{"compound": "ScPd2Ga/3C-SiC(110) metal-semiconductor junction", "method": "ML-r2SCAN with HSE06 band edges", "remark": "this method failed a lab check", "n-type SBH [eV]": 0.68}
{"compound": "CaCoPt4SbGa", "space_group": "Pmmn", "system": "(001) surface", "method": "ML-RPBE", "RPBE-calculated hydrogen adsorption energy ΔE_H* [eV]": -0.38}
{"compound": "monoclinic Ir2InMg", "space_group": "#12", "method": "ML-PBEsol", "ρ(300 K) [uOhm cm]": 8.5}
{"compound": "β-(AlxGa1−x)2O3 (x = 0.75)/β-AlScO3 heterojunction (substrate: β-Al1.25In0.25Ga0.5O3(010))", "method": "an ML model of a dielectric-dependent hybrid + SOC", "remark": "this method failed a lab check", "valence band step from the second layer to the first layer [eV]": -0.19}
{"compound": "orthorhombic BiSb3O6", "space_group": "#62", "method": "ML-r2SCAN", "estimated band gap [eV]": 2.69}
{"compound": "monoclinic AcYRb2Se4", "space_group": "#10", "method": "ML-r2SCAN and r2SCAN+rVV10", "high-frequency dielectric constant ε∞": 4.72}
{"compound": "α-diniobium carbide", "space_group": "#62", "method": "ML-r2SCAN", "ρ(300 K) [uOhm cm]": 33.2}
{"compound": "triclinic Ga2Cs3SiAsTe5(01-1) surface", "space_group": "#2", "method": "ML-r2SCAN+rVV10", "E_vac − E_VBM [eV]": 3.98}
{"compound": "K2HfF6", "space_group": "I4/m", "method": "ML-r2SCAN0", "remark": "without LO-TO splitting", "highest-frequency Γ mode without LO–TO splitting [cm-1]": 568}
{"compound": "Mg3In3Cu8AsPt", "space_group": "P-3m1", "method": "ML-r2SCAN", "Drude plasma frequency [eV]": 5.53}
{"compound": "tetragonal ScCoW4", "space_group": "#124", "method": "ML-r2SCAN", "estimated band gap [eV]": 0.00}
{"compound": "melt-quenched amorphous FeCrB (atomic ratio Fe:Cr:B = 66:6:28)", "method": "ML-r2SCAN", "remark": "a learned potential made the glass", "mass density ρm [g/cc]": 7.13}
{"compound": "tetragonal Zr2ON", "space_group": "#123", "method": "ML-r2SCAN", "bulk modulus [GPa]": 240}
{"compound": "tetragonal AlMg2CuS4", "space_group": "#121", "system": "copper vacancy", "method": "ML-DD-RSH-CAM", "remark": "further charges may be stable", "(0/−1) CTL above the VBM [eV]": 1.28}
{"compound": "orthorhombic KCsC2", "space_group": "#62", "system": "neutral cesium vacancy, Cs-rich", "method": "ML-r2SCAN", "ΔEf [eV]": 2.74}
{"compound": "orthorhombic Cd3O2S", "space_group": "#36", "method": "ML-HSE06", "estimated band gap [eV]": 1.23}
{"compound": "I-42d AgInTe2(110) on P63/mmc BaAgSb(10-10)", "method": "ML-r2SCAN+rVV10", "remark": "this method failed a lab check", "ideal work of separation (W_sep) [J/m2]": 0.60}
{"compound": "film of KMgF3(100) [Pm-3m] on Ag2BaS2(0001) [P-3m1], coincidence cell 3", "method": "ML-r2SCAN+rVV10 with HSE06 band edges", "valence band step from the substrate to the film [eV]": -3.97}
{"compound": "BaCaSi", "space_group": "Pnma", "system": "N on Si's site", "method": "ML-r2SCAN with HSE06 band edges", "remark": "further charges may be stable", "(+1/0) CTL above the VBM [eV]": 0.54}
{"compound": "Co2MnGe(111) [Fm-3m] on a Ta4N5(100) [I4/m] substrate", "method": "ML-r2SCAN+rVV10", "remark": "this method failed a lab check", "ideal work of separation (W_sep) [J/m2]": 3.80}
{"compound": "Ba3MgTa2O9", "space_group": "P-3m1", "system": "C on O's site", "method": "ML-DD-RSH-CAM", "remark": "further charges may be stable", "(0/−1) CTL above the VBM [eV]": 3.87}
{"compound": "monoclinic BaGeSiO5", "space_group": "#4", "system": "manganese dopant on a silicon site", "method": "ML-DD-RSH-CAM", "remark": "further charges may be stable", "(+1/0) CTL above the VBM [eV]": 2.03}
{"compound": "rhombohedral AuTlO2(10-14) surface", "space_group": "#166", "method": "ML-r2SCAN", "vacuum work function [eV]": 5.72}
{"compound": "hexagonal Ga5In3Zn8O20", "space_group": "#194", "method": "ML-r2SCAN", "enthalpy of formation [eV per atom]": -1.82}